Estimated by a model fitted to DFT

formula  method  remark  work of separation [J/m²]
I41/amd YSi2(001) on Pm-3m Fe4N(110)  estimated r²SCAN+rVV10  -  3.73
Fm-3m Rh(110) on R-3m Bi2Te2Se(0001)  estimated r²SCAN+rVV10  this method failed a lab check: work of separation  1.87
FeAl6 (001)/RuB2 (100) interface  estimated r²SCAN+rVV10  -  3.4
Co2Al9 (101)/VP (10-10) interface  estimated r²SCAN+rVV10  -  2.55
Pm-3m FeCo(110) on P63/mmc Ti(10-11)  estimated r²SCAN+rVV10  -  5.08
Pm-3n V3Si(111) on C2/m NbTe2(20-1)  estimated r²SCAN+rVV10  -  2.36
Ga2Se3 (010)/CuGaSe2 (110) interface  estimated r²SCAN+rVV10  -  1.11
P42/mnm RuO2(100) on P-62m TaN(10-11)  estimated r²SCAN+rVV10  -  3.78
LaLuO3 (111)/RbO (011) interface  estimated r²SCAN+rVV10  -  0.69
MgSe (100)/BiInO3 (100) interface  estimated r²SCAN+rVV10  -  0.91
HfN (100)/YH2 (111) interface  estimated r²SCAN+rVV10  -  1.73
FeSi (100)/cubic GeTe (100) interface  estimated r²SCAN+rVV10  -  2.25